Surrogate-model predictions

Q: What does ML-estimated r2SCAN+rVV10 give for the HfO2(010) (Pbca)/SrCl2(110) (Fm-3m) interface?
A: The work of separation is 0.91 J/m².

Task: estimate the ML-estimated r2SCAN+rVV10 result for Pm-3m MgAg(110) on I41md TaAs(103).
Answer: work of separation 1.63 J/m²

Q: What does ML-estimated r2SCAN+rVV10 give for the Mo2N(001) (I41/amd)/Cu(111) (Fm-3m) interface?
A: The work of separation is 3.03 J/m².

Task: estimate the ML-estimated r2SCAN+rVV10 result for the BiO2(100) (C2/c)/Bi2Te2Se(0001) (R-3m) interface.
Answer: work of separation 0.23 J/m²

Q: What does ML-estimated r2SCAN+rVV10 give for R-3m SnSb2Te4(0001) on Fd-3m Si(111)?
A: The work of separation is 1.06 J/m².

Task: estimate the ML-estimated r2SCAN+rVV10 result for Pnma IrGe(101) on I41/amd Sn(100).
Answer: work of separation 1.9 J/m²

Task: estimate the ML-estimated r2SCAN+rVV10 result for the ZrAl3(001) (I4/mmm)/Zr3Si(100) (P42/n) interface.
Answer: work of separation 3.16 J/m²

Q: What does ML-estimated r2SCAN+rVV10 give for the Se(10-10) (P3121)/Fe2O3(0001) (R-3c) interface?
A: The work of separation is 0.65 J/m².

Q: What does ML-estimated r2SCAN+rVV10 give for the Ni3P(110) (I-4)/VTc(111) (Pm-3m) interface?
A: The work of separation is 4 J/m².

Q: What does ML-estimated r2SCAN+rVV10 give for P-6m2 WC(10-10) on F-43m CuCl(110) (remark: this method failed a lab check: work of separation)?
A: The work of separation is 1.33 J/m².

Task: estimate the ML-estimated r2SCAN+rVV10 result for the Ta2C(10-10) (P-3m1)/YSi2(101) (I41/amd) interface.
Answer: work of separation 4.24 J/m²

Q: What does ML-estimated r2SCAN+rVV10 give for the LaSn3(100) (Pm-3m)/ScAl3(100) (Pm-3m) interface?
A: The work of separation is 1.83 J/m².